ML estimates:

ML-r2SCAN run on triclinic Hf4Ti4Cu4IrPt3 (space group P-1) finished: intraband plasma frequency = 2.25 eV
ML-r2SCAN+rVV10 with HSE06 band edges run on cubic La3Cu3Bi4 (space group I-43d), O_{Bi} center, under the most favorable growth conditions for the defect (remark: further charges may be stable) finished: midgap formation energy = 3.86 eV
ML-r2SCAN run on rhombohedral Mg3AlIn4Ni24 (space group R-3m) finished: formation enthalpy = -0.10 eV per atom
ML-r2SCAN+rVV10 with HSE06 band edges run on orthorhombic perovskite-structured sodium tantalate (010)–ruthenium aluminide (110) interface finished: E_c − E_F at the interface = 0.36 eV